Estimates for ideal, clean interfaces

* tetragonal Nb3Si(100) covered by CsCl-type TbMg(100): ML-estimated r²SCAN+rVV10 work per unit area to separate the interface into two free surfaces 3.08 J m-2